Estimated by a model fitted to DFT

Compound	Symmetry	System	Functional	Remark	Trap level Et − Ev (+2/+1) [eV]
theta-alumina	No. 12	K–Na complex (K_Al–Naᵢ)	estimated DFT-HSE06	shallow levels aren't counted	0.17